Surrogate-model predictions

YGa2(10-11) on top of TlBr(110) / ML-r²SCAN+rVV10 (remark: this method failed a lab check: work of separation) / work of separation 0.8 J/m²
R-3m Bi4Se3(0001) on P4/nmm CaHBr(001) / ML-r²SCAN+rVV10 (remark: this method failed a lab check: work of separation) / work of separation 0.24 J/m²
tetragonal GeO2(100) on top of ZnSe(100) / ML-r²SCAN+rVV10 / work of separation 0.4 J/m²
Pnma Cr3C2(001) on P-3m1 CaZn2As2(0001) / ML-r²SCAN+rVV10 (remark: this method failed a lab check: work of separation) / work of separation 2.21 J/m²
Li3PO4(110) (lithiophosphate type)/W(110) interface / ML-r²SCAN+rVV10 (remark: this method failed a lab check: a work of adhesion's change between two substrates) / work of separation 0.6 J/m²
Mg(0001) on top of SrWO4(101) / ML-r²SCAN+rVV10 (remark: this method failed a lab check: work of separation) / work of separation 0.47 J/m²
YCo5(0001) on top of Mo5Ge3(110) / ML-r²SCAN+rVV10 / work of separation 4.09 J/m²
BaPdS2(010) on top of Al5C3N(0001) / ML-r²SCAN+rVV10 / work of separation 0.8 J/m²
ThO2(111) (fluorite type)/Ce(001) interface / ML-r²SCAN+rVV10 (remark: this method failed a lab check: a work of adhesion's change between two substrates) / work of separation 1.4 J/m²
monoclinic BiVO4(010) on top of SiO2(001) [I-42d] / ML-r²SCAN+rVV10 / work of separation 2.44 J/m²
TaNi3(010) on top of Ru(0001) / ML-r²SCAN+rVV10 / work of separation 5.01 J/m²
Cu(110) on top of SnO2(110) / ML-r²SCAN+rVV10 (remark: this method failed a lab check: work of separation) / work of separation 1.67 J/m²